Machine-learning estimates, not calculations

With ML-r2SCAN+rVV10, we obtain for LaScO3(100) (orthorhombic perovskite type) covered by Pt3Sn(111) (remark: this method failed a lab check: a work of adhesion's change between two substrates) an ideal work of separation of 1.24 J m-2. Calculations on a VB(010) [Cmcm]/Ge(100) [Fd-3m] junction with ML-r2SCAN+rVV10 (remark: this method failed a lab check: work of separation) yield an ideal work of separation of 3.26 J m-2. Calculations on a MgAl2O4(100) [Fd-3m]/BaMoO4(001) [I4_1/a] junction with ML-r2SCAN+rVV10 yield an ideal work of separation of 1.91 J m-2. Calculations on a TiAl3(001) [I4/mmm]/SrZnF4(101) [I4_1/a] junction with ML-r2SCAN+rVV10 (remark: this method failed a lab check: work of separation) yield an ideal work of separation of 1.54 J m-2. With ML-r2SCAN+rVV10, we obtain for P4/mmm FePt(001) on I-42m Cu2HgGeS4(110) (remark: this method failed a lab check: work of separation) an ideal work of separation of 2.59 J m-2. With ML-r2SCAN+rVV10, we obtain for a ZrS3(001) [P2_1/m]/Lu2O3(110) [Ia-3] junction an ideal work of separation of 0.6 J m-2. Calculations on a Ca2Si(001) [Pnma]/SiO2(100) [I-42d] junction with ML-r2SCAN+rVV10 yield an ideal work of separation of 3.13 J m-2. With ML-r2SCAN+rVV10, we obtain for Pmn21 Ag3PS4(010) on P-3m1 ZrSe2(0001) an ideal work of separation of 0.28 J m-2. With ML-r2SCAN+rVV10, we obtain for Pm-3n Nb3Au(111) on P42/mnm MoO2(100) an ideal work of separation of 3.07 J m-2. Calculations on a TaSi2(0001) [P6_422]/Li2Te(111) [Fm-3m] junction with ML-r2SCAN+rVV10 (remark: this method failed a lab check: work of separation) yield an ideal work of separation of 1.27 J m-2. With ML-r2SCAN+rVV10, we obtain for a ZnV2O6(201) [C2/m]/RuSb2(110) [Pnnm] junction an ideal work of separation of 0.63 J m-2. Calculations on Ta-terminated TaN(0001) (tungsten carbide structure) covered by Mo(110) with ML-r2SCAN+rVV10 (remark: this method has passed no lab check, and failed one on pairs that react) yield an ideal work of separation of 6.48 J m-2. Calculations on P-3m1 CaCd2P2(10-11) on R-3m KTbS2(10-14) with ML-r2SCAN+rVV10 yield an ideal work of separation of 0.7 J m-2. Calculations on MoN(10−10) (δ-MoN type) covered by Cr(110) with ML-r2SCAN+rVV10 (remark: this method has passed no lab check, and failed one on pairs that react) yield an ideal work of separation of 3.85 J m-2. With ML-r2SCAN+rVV10, we obtain for a Pd4S(001) [P-42_1c]/B6O(01-12) [R-3m] junction (remark: this method failed a lab check: work of separation) an ideal work of separation of 3.6 J m-2. Calculations on a Pb(100) [Fm-3m]/Sr2ZnN2(001) [I4/mmm] junction with ML-r2SCAN+rVV10 (remark: this method failed a lab check: work of separation) yield an ideal work of separation of 0.68 J m-2.